Zn3ZrSi2O9 [P21/c] by ML-r2SCAN meta-GGA => bulk modulus B_0 127 GPa
amorphous Fe63Si21Hf16 by ML-r2SCAN meta-GGA (remark: a learned potential made the glass; the modulus is about 15% above a fully relaxed glass's) => E-modulus 147 GPa
AuAgO2·3H2O [#2] by ML-r²SCAN and r²SCAN+rVV10 => high-frequency dielectric constant 3.64
monolayer PdS2 on NiSi2(111) by ML-r²SCAN+rVV10 with HSE06 band edges (remark: this method failed a lab check) => Schottky barrier Φ_n 0.69 eV